Estimates for ideal, clean interfaces

With estimated r2SCAN+rVV10, we obtain for Fd-3m HfMo2(110) on Fm-3m Ir2P(110) a work of separation of 5.3 J/m². Calculations on Ir (001) on anti-CdI2-type Ta2C (01−11) with estimated r2SCAN+rVV10 (remark: this method has passed no lab check, and failed one on pairs that react) yield a work of separation of 5.4 J/m². Calculations on a film of Pnma PtGe (001) on I4/mmm Mn2Au (001) with estimated r2SCAN+rVV10 yield a work of separation of 2.8 J/m². Calculations on P6/mmm CoSn(20-21) on R-3m HgIn(10-14) with estimated r2SCAN+rVV10 yield a work of separation of 1.8 J/m². With estimated r2SCAN+rVV10, we obtain for a film of Fm-3m KBr (100) on Ia-3 In2O3 (100) a work of separation of 0.9 J/m². Calculations on P6/mmm SrPd5(0001) on Fd-3m PrMg2(111) with estimated r2SCAN+rVV10 yield a work of separation of 3.8 J/m². With estimated r2SCAN+rVV10, we obtain for a film of Fm-3m Co2FeSi (111) on P6_3/mmc Ti (0001) a work of separation of 5.3 J/m². Calculations on a film of I4_1md NbAs (101) on Pm-3m CsAu (110) with estimated r2SCAN+rVV10 (remark: this method failed a lab check: work of separation) yield a work of separation of 1.1 J/m². Calculations on Ni (111) on MoSi-terminated A15-type Mo3Si (001) with estimated r2SCAN+rVV10 (remark: this method has passed no lab check, and failed one on pairs that react) yield a work of separation of 4.6 J/m². Calculations on Fm-3m ScS(100) on I4/mmm Y2BiO2(103) with estimated r2SCAN+rVV10 yield a work of separation of 1 J/m². With estimated r2SCAN+rVV10, we obtain for I4/mmm Gd2BiO2(001) on I4/mmm Pt2Si(112) a work of separation of 2.9 J/m². With estimated r2SCAN+rVV10, we obtain for F-43m CdTe(110) on R3m Ga3PO7(11-20) a work of separation of 1.1 J/m². With estimated r2SCAN+rVV10, we obtain for a film of P2_1/m TaSe3 (10-1) on P-3m1 PdTe2 (0001) a work of separation of 0.3 J/m². Calculations on a film of Im-3m Li (110) on Fm-3m HfO2 (111) with estimated r2SCAN+rVV10 (remark: this method failed a lab check: work of separation) yield a work of separation of 1.2 J/m². With estimated r2SCAN+rVV10, we obtain for a film of Pna2_1 ZnGeN2 (010) on Pmc2_1 AlInN2 (010) [wurtzite (10-10)] a work of separation of 2.2 J/m². With estimated r2SCAN+rVV10, we obtain for a film of I4/mcm Ta2B (001) on I4/mcm RbN3 (112) (remark: this method failed a lab check: work of separation) a work of separation of 0.7 J/m².